Within ML-DFT-HSE06, BaLaGeF7 (P21/c) is found to have a predicted smallest direct band-gap energy Eg,dir of 6.3 eV. trigonal K2GeF6 was studied in ML-DFT-r2SCAN, where its predicted smallest direct band-gap energy Eg,dir equals 7.5 eV. Within ML-r2SCAN+rVV10, Ga2Sr3B6Se15 (P2_1) is found to have a predicted smallest direct band-gap energy Eg,dir of 2.4 eV. Rb2Zn2In4P8PtPb2 (P2_1/c) was studied in ML-DFT-HSE06, where its predicted smallest direct band-gap energy Eg,dir equals 0.8 eV.